Learned estimates of DFT results for possibly hypothetical materials

With ML-r²SCAN+rVV10 with HSE06 band edges, we obtain for the tetragonal BaTiO3(110)/rhombohedral GeSb2Te4(0001) interface a valence band lineup (film measured from the substrate) of -2.33 eV. Calculations on ordered Sr1.75Ca0.25Sn in No. 225 with ML-r2SCAN meta-GGA yield an effective mass of holes of 1.62 m0. With ML-r²SCAN+rVV10, we obtain for ScGdCCl2(10-10) surface in No. 156 an ionization energy of 4.78 eV. Calculations on KIn21Bi29Pt22 in Im-3m with ML-r²SCAN+rVV10 yield an incompressibility of 88 GPa. Calculations on CdCu2O3 in No. 2 with ML-r²SCAN+U+rVV10 yield an estimated band gap of 1.18 eV. Calculations on Al7Ga4Zn in No. 164 with ML-r2SCAN meta-GGA yield an unscreened plasma frequency of 9.91 eV. Calculations on Lu5TlS9 in P-1 with ML-r2SCAN meta-GGA yield an effective mass of electrons of 0.71 m0. Calculations on ZrCuIn in P-62m with ML-r2SCAN meta-GGA yield a formation energy per atom of -0.30 eV atom⁻¹. With ML-HSE06 + SOC, we obtain for the In0.875Ga0.125As0.25P0.75/In0.125Al0.625Ga0.25As0.5Sb0.5 heterojunction (substrate: In0.3125Al0.6875As(001)) (remark: this method failed a lab check) a valence band lineup (first layer measured from the second layer) of -0.53 eV. With an ML model of a dielectric-dependent hybrid + SOC, we obtain for the CaSnO3/CaTi0.25Hf0.75O3 heterojunction (substrate: KTaO3(001)) (remark: this method failed a lab check) a conduction band lineup (second layer measured from the first layer) of 0.72 eV. Calculations on MoSc3O6 in No. 14 with ML-r2SCAN meta-GGA yield an ε_∞ (r2SCAN) of 5.41. With ML-HSE06 hybrid DFT, we obtain for a substitutional Ru impurity at the Sc site (RuSc) in Sc2S3 in No. 2 (remark: further charges may be stable) a charge-state transition level (0/+1) referenced to the VBM of 0.71 eV. With ML-r2SCAN meta-GGA, we obtain for AlCuOSe in No. 129 a formation energy per atom of -1.36 eV atom⁻¹. With ML-r²SCAN+U, we obtain for Ta3Mn2Fe7Sn3O26 in P-1 an effective mass of electrons of 7.5 m0. Calculations on an isolated Mn impurity in Zn in No. 141 with ML-r2SCAN meta-GGA yield a solution energy referenced to the solute's elemental chemical potential of 0.07 eV. Calculations on the AlAs/Al0.625Ga0.375As0.1875Sb0.8125 heterojunction (substrate: InAs0.5P0.5(001)) with ML-HSE06 + SOC (remark: this method failed a lab check) yield a conduction band lineup (second layer measured from the first layer) of 0.55 eV.